Predictions of a model fitted to DFT for real and hypothetical materials:

La-Rh-Ir compound LaRh2Ir4 (I4/mmm, #139) by ML-DFT (r2SCAN) => absorption cross section per unit volume of a small sphere in water from 400 to 700 nm 11.0 μm²/μm³
Y2TaAlO (P4/mmm) by ML-DFT (r2SCAN) => absorption cross section per unit volume of a small sphere in water from 400 to 700 nm 15.6 μm²/μm³
Cd4Pt2AgAu (P4bm) by ML-DFT (r2SCAN) => absorption cross section per unit volume of a small sphere in water from 400 to 700 nm 25.1 μm²/μm³
La-Tl-Au compound La3Tl2Au4 (C2/m, #12) by ML-DFT (r2SCAN) => absorption cross section per unit volume of a small sphere in water from 400 to 700 nm 22.8 μm²/μm³
Sr-Mn-Ir compound Sr4Mn3Ir (Pmm2, #25) by ML-DFT (r2SCAN) => absorption cross section per unit volume of a small sphere in water from 400 to 700 nm 24.0 μm²/μm³
Zr-Sc-Rh-Zn compound ZrSc2Rh4Zn (P3m1, #156) by ML-DFT (r2SCAN) => absorption cross section per unit volume of a small sphere in water from 400 to 700 nm 14.9 μm²/μm³
Zn5Ga3Ag5Ge2Pd5 (P4/mmm) by ML-DFT (r2SCAN) => absorption cross section per unit volume of a small sphere in water from 400 to 700 nm 20.6 μm²/μm³
Sr-Sn-Bi compound Sr5Sn2Bi (I4/mcm, #140) by ML-r2SCAN+rVV10 => absorption cross section per unit volume of a small sphere in water from 400 to 700 nm 13.1 μm²/μm³